# Approximate values from a learned model for known or invented materials

## ordered Ba0.8Ca0.2Se [Cc]
ML-r2SCAN+SOC results
spin-splitting parameter α of the conduction band: 0.0661 eV Å

## Zr3Al2Ca4 [Amm2]
ML-r2SCAN meta-GGA results
density: 3.21 g cm⁻³

## barium diiodide (BaI2) [Pnma]
ML-r2SCAN+rVV10 shifted to the HSE06 gap results
long-wavelength Δn: 0.0151

## Ba2Cu2TeBr2F5 [P-1]
ML-r2SCAN+rVV10 results
F_vib including zero-point energy at 100 K: 25.2 meV atom⁻¹

## Cu3GeS4 [P-43m]
ML-r2SCAN meta-GGA results
second-order elastic constant C12: 71 GPa

## CuSn2S4 [F-43m]
ML-r2SCAN meta-GGA results
logarithmic volume derivative of the magnetic moment: 0.89

## Hg2OCl2 [P-1]
ML-r2SCAN meta-GGA results
highest zone-centre LO frequency: 664 cm^-1

## La3Fe9Cu2Ag3 [I212121]
ML-r2SCAN meta-GGA results
spectral reflectance R(λ) at 550 nm: 54.7 %

## Y3Ge5(010)/rubidium pentasulfide (001)
ML-r2SCAN+rVV10 results
shortest interatomic distance across the interface: 2.45 Å

## calcium(100)/tantalum nitride (10-10) [P-62m]
ML-r2SCAN+rVV10 results
contact potential difference V_CPD: -1.46 eV

## Li2SeBr6 [P21/c]
ML-r2SCAN shifted to the HSE06 gap+SOC results
predicted optical absorption onset relative to E_g: 0.101 eV

## Ca2Pt3SnGe4 [P-4m2]
ML-r2SCAN meta-GGA results
highest plasma frequency ω_p in any direction: 4.94 eV